Every entry in this file is a machine-learned estimate of what the listed functional would return, not a calculated or measured result. Some random noise has been added.

Estimated HSE06 neutral-pair binding energy for TiO2 (I41/amd) with substitutional Ca on the Ti site sitting right next to N at a site normally held by O: -0.62 eV.
This section concerns a pair of adjacent defects in bixbyite Y2O3 comprising Ti on the Y sublattice and one P atom in place of a host Y atom (remark: all defects neutral), whose binding energy in estimated HSE06 is 1.1 eV.
According to estimated HSE06, the association energy (energy released on pairing, with all species neutral) for a single Zr interstitial with the Al interstitial as its nearest neighbour in SrTiO3 (I4/mcm) equals -0.3 eV.
Estimated HSE06 puts the pair binding energy (energy of the isolated neutral defects minus that of the neutral pair) for a defect pair in InP with the Pd interstitial next to the C-on-P substitution at about 0.89 eV.
Applied to an extra F atom between lattice sites and Sb at a site normally held by O in adjacent positions in the TiO2 (P42/mnm) lattice, estimated HSE06 gives the neutral binding energy (referenced to the two isolated neutral defects, positive if pairing is favoured) as 2.5 eV.
The estimated HSE06 functional places the pairing energy (isolated neutral defects minus neutral pair, positive if bound) for one Sb atom in place of a host O atom paired with Be on the Y sublattice at nearest-neighbour distance in Y2O3 at 3.2 eV.
Property: pair binding energy; system: a single B vacancy in the first coordination shell of a single Nb interstitial in zinc-blende BAs (remark: all defects neutral); estimated HSE06 value: about 3.28 eV.
Estimated pair binding strength (energy by which the neutral pair lies below its separate neutral constituents) for Se occupying one O site adjacent to the Sb-on-O substitution in monoclinic ZrO2 (estimated HSE06): about 0.0 eV.
The estimated HSE06 number for the defect binding energy (pair and separate parts all uncharged, positive means bound) of the nearest-neighbour configuration of a single As atom replacing O and H substituting for O in InGaZnO4 is about 0.1 eV.
Turning to an interstitial Al atom as a nearest neighbour of Sc at an interstitial site in orthorhombic Si2N2O, the estimated HSE06 binding energy (cost of moving the two defects far apart, all species neutral) amounts to 1.8 eV.
With the estimated HSE06 functional, the pair dissociation energy (energy needed to split the neutral pair into isolated neutral defects) for a single F interstitial directly beside Br substituting for S in MoS2 (P63/mmc) works out to 1.39 eV.
Note that the estimated HSE06 pair binding energy (neutral charge states, negative if unbound) for one Ge atom in place of a host B atom as a nearest neighbour of an interstitial Zn atom in BN (F-43m) is about 0.0 eV.
Q: What is the estimated HSE06 binding energy (neutral pair relative to its separate neutral parts, positive if bound) for one Cd atom in place of a host Al atom paired with an interstitial B atom at nearest-neighbour distance in Al2O3 (C2/m)? A: 6.3 eV.
Our estimated HSE06 estimate of the pair binding energy (energy of the isolated neutral defects minus that of the neutral pair) for a complex of one Ti atom in place of a host Y atom and the Li interstitial at nearest-neighbour separation in bixbyite Y2O3 is 0.88 eV.
